Estimated by a model fitted to DFT

Crystal & Functional & Remark & Work of separation (WoS) [J/m2] \\
\hline
KO (111)/Ge (111) stack & ML-r²SCAN+rVV10 & - & 0.49 \\
LiO (11-20)/AlP (110) stack & ML-r²SCAN+rVV10 & - & 1.49 \\
Pm-3m TbHg(111) on Pnma BeAl2O4(100) & ML-r²SCAN+rVV10 & this method failed a lab check: work of separation & 2.57 \\
Ho (10-10)/Sr$_{3}$P$_{2}$O$_{8}$ (01-12) stack & ML-r²SCAN+rVV10 & this method failed a lab check: work of separation & 1.38 \\